At the ML-r2SCAN+rVV10 level, I4/mmm MoSi2(101) on I-42d SiO2(110) (remark: this method failed a lab check) shows a work per unit area to separate the interface into two free surfaces of 1.70 J/m2.
According to ML-r2SCAN+rVV10, the Cu2SnTe3(010) (Imm2)/RbTmS2(10-14) (R-3m) interface (remark: this method failed a lab check) has a work per unit area to separate the interface into two free surfaces of 0.35 J/m2.
According to ML-r2SCAN+rVV10, the Mg(10-11) (P6_3/mmc)/Bi2Al4O9(010) (Pbam) interface (remark: this method failed a lab check) has a work per unit area to separate the interface into two free surfaces of 1.77 J/m2.
According to ML-r2SCAN+rVV10, P-62m CaAgP(10-10) on P21/c Co2Al9(101) (remark: this method failed a lab check) has a work per unit area to separate the interface into two free surfaces of 2.34 J/m2.
According to ML-r2SCAN+rVV10, the PdSe(001) (P4_2/mbc)/BaO(100) (Fm-3m) interface (remark: this method failed a lab check) has a work per unit area to separate the interface into two free surfaces of 0.98 J/m2.
At the ML-r2SCAN+rVV10 level, Fm-3m Pt(110) on P63/mmc Cr2AlC(0001), fit 2 (remark: this method failed a lab check) shows a work per unit area to separate the interface into two free surfaces of 5.72 J/m2.
According to ML-r2SCAN+rVV10, Fm-3m Rb2SnCl6(100) on P-3m1 Ho2O2Se(01-11) (remark: this method failed a lab check) has a work per unit area to separate the interface into two free surfaces of 0.23 J/m2.
According to ML-r2SCAN+rVV10, the RhSi(110) (P2_13)/HfSiO4(110) (I4_1/amd) interface, lattice match 2 (remark: this method failed a lab check) has a work per unit area to separate the interface into two free surfaces of 0.84 J/m2.
According to ML-r2SCAN+rVV10, the MgO(100) (Fm-3m)/DyH2(111) (Fm-3m) interface (remark: this method failed a lab check) has a work per unit area to separate the interface into two free surfaces of 0.84 J/m2.
According to ML-r2SCAN+rVV10, the SrGeTeO6(11-22) (P312)/RbLaS2(10-14) (R-3m) interface (remark: this method failed a lab check) has a work per unit area to separate the interface into two free surfaces of 0.95 J/m2.
According to ML-r2SCAN+rVV10, the Ti8C5(01-12) (R-3m)/Ca4As2O(001) (I4/mmm) interface (remark: this method failed a lab check) has a work per unit area to separate the interface into two free surfaces of 1.26 J/m2.
At the ML-r2SCAN+rVV10 level, the La2O3(110) (Ia-3)/CdSe(0001)A (P6_3mc) interface (remark: this method failed a lab check) shows a work per unit area to separate the interface into two free surfaces of 0.84 J/m2.
According to ML-r2SCAN+rVV10, the MgS(100) (Fm-3m)/Re(10-10) (P6_3/mmc) interface (remark: this method failed a lab check) has a work per unit area to separate the interface into two free surfaces of 1.79 J/m2.
According to ML-r2SCAN+rVV10, the NbP(001) (I4_1md)/TiAlN2(110) (P4/mmm) [rock salt (100)] interface, lattice match 3 (remark: this method failed a lab check) has a work per unit area to separate the interface into two free surfaces of 2.86 J/m2.
At the ML-r2SCAN+rVV10 level, Pnma PtGe(101) on I4/mmm BaO2(001) (remark: this method failed a lab check) shows a work per unit area to separate the interface into two free surfaces of 0.90 J/m2.
According to ML-r2SCAN+rVV10, the Ba2ZrO4(001) (I4/mmm)/CdZnTe2(100) (P-4m2) [zincblende (110)] interface, lattice match 2 (remark: this method failed a lab check) has a work per unit area to separate the interface into two free surfaces of 0.41 J/m2.
At the ML-r2SCAN+rVV10 level, the TaB2(10-11) (P6/mmm)/Zr2AlN(10-10) (P6_3/mmc) interface, lattice match 3 (remark: this method failed a lab check) shows a work per unit area to separate the interface into two free surfaces of 2.23 J/m2.
According to ML-r2SCAN+rVV10, the PtSb(10-10) (P6_3/mmc)/YSe(100) (Fm-3m) interface (remark: this method failed a lab check) has a work per unit area to separate the interface into two free surfaces of 1.37 J/m2.
According to ML-r2SCAN+rVV10, the FeSn(10-10) (P6/mmm)/ScB2(10-11) (P6/mmm) interface (remark: this method failed a lab check) has a work per unit area to separate the interface into two free surfaces of 2.49 J/m2.
According to ML-r2SCAN+rVV10, Fm-3m Na2S(111) on P63/mmc WS2(0001) (remark: this method failed a lab check) has a work per unit area to separate the interface into two free surfaces of 0.27 J/m2.
According to ML-r2SCAN+rVV10, the Ta2N(0001) (P-31m)/Zr(10-11) (P6_3/mmc) interface (remark: this method failed a lab check) has a work per unit area to separate the interface into two free surfaces of 4.75 J/m2.
According to ML-r2SCAN+rVV10, P4mm PbTiO3(100) on R-3m SrNiF6(11-20) (remark: this method failed a lab check) has a work per unit area to separate the interface into two free surfaces of 0.93 J/m2.
At the ML-r2SCAN+rVV10 level, Fm-3m ZrC(100) on Pm-3m LuMg(110), fit 2 (remark: this method failed a lab check) shows a work per unit area to separate the interface into two free surfaces of 2.38 J/m2.
According to ML-r2SCAN+rVV10, the RuB2(110) (Pmmn)/AlSb(100) (F-43m) interface, lattice match 4 (remark: this method failed a lab check) has a work per unit area to separate the interface into two free surfaces of 1.99 J/m2.
At the ML-r2SCAN+rVV10 level, the TiNiSn(110) (F-43m)/PbZrO3(100) (Pbam) interface, lattice match 3 (remark: this method failed a lab check) shows a work per unit area to separate the interface into two free surfaces of 1.29 J/m2.
At the ML-r2SCAN+rVV10 level, the CaF2(110) (Fm-3m)/Sr3As4(010) (Fdd2) interface (remark: this method failed a lab check) shows a work per unit area to separate the interface into two free surfaces of 0.67 J/m2.
According to ML-r2SCAN+rVV10, the Ti(0001) (P6_3/mmc)/SrAg2(011) (Imma) interface (remark: this method failed a lab check) has a work per unit area to separate the interface into two free surfaces of 2.19 J/m2.
According to ML-r2SCAN+rVV10, R-3m KLaS2(0001) on P-3m1 MgAl2C2(10-11) (remark: this method failed a lab check) has a work per unit area to separate the interface into two free surfaces of 0.23 J/m2.
According to ML-r2SCAN+rVV10, the SrSi6N8(100) (Imm2)/GeO2(101) (P4_2/mnm) interface (remark: this method failed a lab check) has a work per unit area to separate the interface into two free surfaces of 3.17 J/m2.
At the ML-r2SCAN+rVV10 level, the Zr5Si3(10-11) (P6_3/mcm)/CuGaS2(101) (I-42d) interface (remark: this method failed a lab check) shows a work per unit area to separate the interface into two free surfaces of 2.51 J/m2.
At the ML-r2SCAN+rVV10 level, C2/m TaTe2(20-1) on Fm-3m CaTe(100) (remark: this method failed a lab check) shows a work per unit area to separate the interface into two free surfaces of 0.31 J/m2.
According to ML-r2SCAN+rVV10, the RuSi(100) (P2_13)/SrZrO3(100) (Pm-3m) interface, lattice match 2 (remark: this method failed a lab check) has a work per unit area to separate the interface into two free surfaces of 1.73 J/m2.